Estimates from a network trained on simulations for real and hypothetical materials.

ML-r2SCAN gives Ca2InMg [Cmcm] a plasma energy ħω_p of 3.11 eV.
ML-HSE06 gives Zn on Ga's site in CdGa4P4S [R3m] (remark: further charges may be stable) a (0/−) defect level above the top of the valence band of 0.06 eV.
an ML model of a dielectric-dependent hybrid+SOC predicts that CaZrO3/CaHfO3 on SrTiO3(001) (remark: this method failed a lab check) has a ΔEc (CaHfO3 relative to CaZrO3) of 0.56 eV.
ML-r²SCAN+rVV10 gives GeSe2 (2L) (remark: this method failed a lab check) an energy per unit area required to separate the layers of 0.262 J/m^2.
ML-r2SCAN gives Pb3Pt5Sr [Cmcm] a formation energy from the elements of -0.40 eV per atom.
ML-r2SCAN predicts that a (10-11) slab of Ag2Fe3Si [P-3m1] has a r2SCAN-calculated hydrogen adsorption energy ΔE_H of -0.48 eV.
ML-r2SCAN predicts that Al3Ca3Pt [C2/m] has an estimated bandgap of 0.00 eV.
ML-r2SCAN predicts that Co4FeGa5 [P4/mmm] has a bulk modulus K of 163 GPa.